formula & symmetry & functional & RI (long-wavelength limit) \\
\hline
C15H15Br2Cu2N3Ag3 & P-1 & ML-r2SCAN+rVV10 shifted to the HSE06 gap & 1.91 \\
Bi$_2$GaNaRb$_2$ & Ibam & ML-r2SCAN+rVV10 shifted to the HSE06 gap & 3.22 \\
CeSBr & Pbca & ML-r2SCAN+rVV10 shifted to the HSE06 gap & 2.15 \\
Pt$_3$TlSe$_4$ & Fm$\bar{3}$m & ML-r2SCAN shifted to the HSE06 gap & 3.75 \\
GaSiF$_6$ & P$\bar{1}$ & ML-r2SCAN+U shifted to the HSE06 gap & 1.434 \\
CaMnO$_3$ (calcium manganate) & P2$_1$/m & ML-r2SCAN+U shifted to the HSE06 gap & 2.30 \\
WSrSN$_2$ & Pmc2$_1$ & ML-r2SCAN shifted to the HSE06 gap & 2.72 \\
HgRu3Br7N2Cl & R3 & ML-r2SCAN+rVV10 shifted to the HSE06 gap & 2.89 \\